OsAl3 (P6_3/mmc, No. 194) by ML-DFT-r2SCAN => average linear thermal expansivity at T = 300 K 7 ×10⁻⁶ K⁻¹
ErNbO4 (P-3c1, No. 165), (10-12)-oriented surface, from the bulk band edges by ML-DFT-r2SCAN (remark: 4f levels left out) => ionization energy 7.6 eV
amorphous Si28.6B5.5Mg4.2Al3.8O23.2N34.8 by ML-r²SCAN+rVV10 (remark: a learned potential made the glass) => modulus of elasticity 168 GPa
Ba2SbGe3 (Immm, No. 71) by ML-r²SCAN+rVV10 => ħω_p 3.8 eV